Learned estimates of DFT results for known or invented materials.

With ML-r2SCAN+rVV10 with HSE06 band edges, we obtain for Pb2ZrTiO6 (110) (I4mm) [perovskite (100)] covered by TaC (100) (Fm-3m) (remark: this method failed a lab check) an n-type SBH of 0.5 eV. With ML-r2SCAN+rVV10 with HSE06 band edges, we obtain for CdGeAs2 (110) (I-42d) covered by PrHg (110) (Pm-3m), fit 2 (remark: this method failed a lab check; 4f levels left out) an n-type SBH of -0.1 eV. Calculations on MgS (100) (Fm-3m) covered by ZrSi2 (010) (Cmcm) with ML-r2SCAN+rVV10 with HSE06 band edges (remark: this method failed a lab check) yield an n-type SBH of 0.7 eV. With ML-r2SCAN+rVV10 with HSE06 band edges, we obtain for Pm-3m TbHg(100) on F-43m AlN(110) (remark: this method failed a lab check; 4f levels left out) an n-type SBH of 1.6 eV. With ML-r2SCAN+rVV10 with HSE06 band edges, we obtain for As2Se3 (010) (P21/c) covered by In (001) (I4/mmm) (remark: this method failed a lab check) an n-type SBH of 0.8 eV. With ML-r2SCAN+rVV10 with HSE06 band edges, we obtain for SiC (110) (F-43m) covered by Hf5Al3N (10-10) (P63/mcm) (remark: this method failed a lab check) an n-type SBH of 0.4 eV. Calculations on PdS2 (001) (Pbca) covered by Ti3B4 (001) (Immm) with ML-r2SCAN+rVV10 with HSE06 band edges (remark: this method failed a lab check) yield an n-type SBH of 0.3 eV. Calculations on Y2SiO5 (20-1) (C2/c) covered by Ti8C5 (0001) (R-3m), fit 3 with ML-r2SCAN+rVV10 with HSE06 band edges (remark: this method failed a lab check) yield an n-type SBH of 1.6 eV. With ML-r2SCAN+rVV10 with HSE06 band edges, we obtain for CdS (10-10) (P63mc) covered by ErSb (100) (Fm-3m) (remark: this method failed a lab check; 4f levels left out) an n-type SBH of 0.3 eV. Calculations on CaO (100) (Fm-3m) covered by AuSn (0001) (P63/mmc), fit 2 with ML-r2SCAN+rVV10 with HSE06 band edges (remark: this method failed a lab check) yield an n-type SBH of 2.7 eV. With ML-r2SCAN+rVV10 with HSE06 band edges, we obtain for Fddd TiGe2(010) on C2/c VS4(11-1) (remark: this method failed a lab check) an n-type SBH of 0.9 eV. Calculations on SrSnO3 (001) (Pnma) covered by W (110) (Im-3m), fit 2 with ML-r2SCAN+rVV10 with HSE06 band edges (remark: this method failed a lab check) yield an n-type SBH of -0.2 eV. With ML-r2SCAN+rVV10 with HSE06 band edges, we obtain for P63/mmc Sr(0001) on P21/m Bi2In4S9(001) (remark: this method failed a lab check) an n-type SBH of 0.2 eV. Calculations on PrScO3 (101) (Pnma) covered by Ir3Si (001) (I4/mcm) with ML-r2SCAN+rVV10 with HSE06 band edges (remark: this method failed a lab check; 4f levels left out) yield an n-type SBH of 3.0 eV. Calculations on Fm-3m Au(111) on R-3 In6WO12(0001) with ML-r2SCAN+rVV10 with HSE06 band edges (remark: this method failed a lab check) yield an n-type SBH of 0.8 eV. With ML-r2SCAN+rVV10 with HSE06 band edges, we obtain for Bi2O3 (010) (P21/c) covered by Ti9Se2 (100) (Pbam) (remark: this method failed a lab check) an n-type SBH of 0.9 eV.